Calculated results with some random noise added

Task: estimate the approximate HSE06 result for a Ti_Si-Cl_C pair in 4H-silicon carbide.
Answer: binding energy (positive if they attract) (Cl_C(+1) + Ti_Si(0) → Cl_C–Ti_Si(+1)) 1.09 eV

Q: What does approximate HSE06 give for Si migration by the interstitial mechanism in LaAlO3 [R-3c] (rhombohedral, charge 0) (remark: r2SCAN's barrier changed by -0.34 eV from the smaller supercell to the larger, so it may not be converged in the cell's size)?
A: The migration barrier (in all three dimensions) is 1.61 eV.

Q: What does approximate HSE06 give for an Y_Zr-Sr_Zr pair in m-zirconium dioxide (remark: the host may rearrange around Sr_Zr–Y_Zr(-1))?
A: The transition level above valence band (-1/-3) is 1.56 eV.

Q: What does approximate HSE06 give for a V_Ca-O_F pair in fluorite calcium fluoride (remark: the host may rearrange around O_F–v_Ca(-1); O_F–v_Ca can rearrange into a lower defect)?
A: The transition level above valence band (-1/-2) is 3.88 eV.

Q: What does approximate r2SCAN give for nitrogen diffusing interstitially in rutile germania (+1 charge state)?
A: The migration barrier (in all three dimensions) is 0.89 eV.

Q: What does approximate HSE06 give for Zn on Ga's site next to a vacancy of As in zinc-blende GaAs [F-43m] (remark: v_As can rearrange into a lower defect)?
A: The binding energy (positive if they attract) (Zn_Ga(-1) + v_As(+3) → Zn_Ga–v_As(+2)) is 1.37 eV.

Task: estimate the approximate HSE06 result for He migration by the interstitial mechanism in Y3Al5O12 [Ia-3d] (garnet, charge 0).
Answer: migration barrier (along [1 -1 1]) 1.05 eV

Q: What does approximate HSE06 give for La on Hf's site next to Ta on Hf's site in HfO2 [Pca21]?
A: The transition level above valence band (-1/-3) is 5.55 eV.